Estimates for ideal, clean interfaces

ML-r²SCAN+rVV10 predicts that Fm-3m HfC(100) on Fm-3m LaP(100) (remark: this method failed a lab check: work of separation) has an ideal work of separation of 0.96 J/m2.